Surrogate-model predictions for known or invented materials (not simulated directly):

[ML-DFT (r2SCAN)] VCd2Tl2Se4 in C2/m, monoclinic: E_coh (SOC) = 2.83 eV atom⁻¹
[ML-DFT (r2SCAN)] NbTi2Zr in P-3m1, trigonal: E_coh (SOC) = 5.27 eV atom⁻¹
[ML-DFT (r2SCAN)] CdNi2Sc8 in Cm, monoclinic: E_coh (SOC) = 4.04 eV atom⁻¹
[ML-r²SCAN+rVV10] ThRb2CsI8 in P2/m, monoclinic: E_coh (SOC) = 2.87 eV atom⁻¹
[ML-DFT (r2SCAN)] K2TlCd2F7 in I4/mmm: E_coh (SOC) = 3.49 eV atom⁻¹
[ML-DFT (r2SCAN)] Rh6Ir6Ni3Hf4Gd in Pmm2, orthorhombic: E_coh (SOC) = 6.30 eV atom⁻¹
[ML-r²SCAN+rVV10] ScAgBaTe2Se in P2, monoclinic: E_coh (SOC) = 4.22 eV atom⁻¹
[ML-DFT (r2SCAN)] PtIrRh in P4/nmm, tetragonal: E_coh (SOC) = 5.64 eV atom⁻¹
[ML-DFT (r2SCAN)] Mo4Ra11O23 in P1, triclinic: E_coh (SOC) = 5.40 eV atom⁻¹
[ML-DFT (r2SCAN)] AlTaZr in P4/nmm, tetragonal: E_coh (SOC) = 5.86 eV atom⁻¹
[ML-DFT (r2SCAN)] PtTe2Ir4 in Cmmm, orthorhombic: E_coh (SOC) = 5.01 eV atom⁻¹
[ML-r²SCAN+rVV10] LaBiSe in P4/nmm, tetragonal: E_coh (SOC) = 4.61 eV atom⁻¹
[ML-DFT (r2SCAN)] Rh3Al12ScY6La2 in Cm, monoclinic: E_coh (SOC) = 4.64 eV atom⁻¹
[ML-DFT (r2SCAN)] CrLa3N5 in I4/mcm, tetragonal: E_coh (SOC) = 5.75 eV atom⁻¹
[ML-DFT (r2SCAN)] Nb2TiK2I6O23 in P1, triclinic: E_coh (SOC) = 3.93 eV atom⁻¹
[ML-r²SCAN+rVV10] Sr12H16INO2S in P21, monoclinic: E_coh (SOC) = 3.32 eV atom⁻¹